Predictions of a model fitted to DFT for materials that may not exist.

formula  symmetry  method  bulk modulus B [GPa]
Mg₃ZnMn₈O₁₆  C2, #5  ML-r2SCAN+U  154